Properties predicted by machine learning for known or invented materials.

| formula | theory | remark | Schottky barrier to the conduction band [eV] |
|---|---|---|---|
| tetragonal HfGeO4(001) covered by tetragonal In(110) | ML-r2SCAN+rVV10 with HSE06 band edges | this method failed a lab check | 1.37 |
| orthorhombic Sb2Se3(100) covered by tetragonal TiAl3(112) | ML-r2SCAN+rVV10 with HSE06 band edges | this method failed a lab check | 0.48 |
| tetragonal Ba2SnO4(001) covered by hexagonal TiB2(10-12) | ML-r2SCAN+rVV10 with HSE06 band edges | this method failed a lab check | 0.40 |
| tetragonal CuBSe2(103) covered by cubic TiC(100) | ML-r2SCAN+rVV10 with HSE06 band edges | this method failed a lab check | 1.73 |
| tetragonal MgSiAs2(101) covered by cubic YSb(100), lattice match 2 | ML-r2SCAN+rVV10 with HSE06 band edges | this method failed a lab check | 0.95 |
| rhombohedral B6O(01-12) covered by orthorhombic Pd3S(110) | ML-r2SCAN+rVV10 with HSE06 band edges | this method failed a lab check | 1.57 |
| hexagonal BaTiSi3O9(0001) covered by hexagonal Ti(0001) | ML-r2SCAN+rVV10 with HSE06 band edges | this method failed a lab check | 0.98 |
| monoclinic HfS3(001) covered by hexagonal Os(0001) | ML-r2SCAN+rVV10 with HSE06 band edges | this method failed a lab check | 0.18 |